compound	method	remark	interface separation energy [J m-2]
P4/mmm MnIr(110) on Cmcm InI(010), fit 2	ML-r²SCAN+rVV10	this method failed a lab check	1.5
Pm-3m LaAlO3(100)/Fm-3m CsF(110)	ML-r²SCAN+rVV10	this method failed a lab check	1.4
Pnnm RuAs2(010) on I4/mmm CsAuCl3(112)	ML-r²SCAN+rVV10	this method failed a lab check	0.7
P63/mmc Ru(0001) on P4mm PbTiO3(100)	ML-r²SCAN+rVV10	this method failed a lab check	1.9
Fddd TiSi2(111)/C2/m Ca3V2O8(100)	ML-r²SCAN+rVV10	this method failed a lab check	0.9
Pm-3m HoTl(111)/R-3m AgScO2(01-12)	ML-r²SCAN+rVV10	this method failed a lab check	2.5
P41212 SiO2(001)/P4/nmm CuMnAs(100)	ML-r²SCAN+rVV10	this method failed a lab check	1.7
P63/mmc Hf2S(0001)/Ibam Ba2ZnAs2(010)	ML-r²SCAN+rVV10	this method failed a lab check	1.5
I4/mmm Ba2ZrO4(110)/P42/mnm TiO2(110)	ML-r²SCAN+rVV10	this method failed a lab check	1.3
Cmc21 WP2(010) on Pm-3m TiRe(110)	ML-r²SCAN+rVV10	this method failed a lab check	3.7
P4/mmm Ba2Nb5O9(001) on Pc Ag2ZnSiS4(010)	ML-r²SCAN+rVV10	this method failed a lab check	0.7
Pnma BaI2(100) on Fm-3m K2SnCl6(111), fit 3	ML-r²SCAN+rVV10	this method failed a lab check	0.2